Q: What does ML-r2SCAN+rVV10 give for triclinic Ir₁₈H₁₄AuCl₂PS (P1̄)?
A: The atomisation energy per atom is 4.87 eV per atom.

Q: What does ML-r2SCAN+rVV10 give for triclinic Cs₆Rb₃NpU₂Se₁₂ (P1̄)?
A: The atomisation energy per atom is 3.82 eV per atom.